Estimates, from a fitted model

# ML-estimated bulk modulus [gigapascals]; ML-estimated modulus of rigidity [GPa]; ML-estimated melting point T_m [K]
CsVGe2O6: 71 37.4 1580
Ni4GdP12: 140 84 1354
ZrFe2O5: 180 77 1873
I2O7: 28 23.7 465
Mg2Zr: 61 36.4 1223
Zn13Y: 90 54 1025
Ce0.98Ho0.02N: 150 75 2608
CrCuH2O5: 40 21.6 765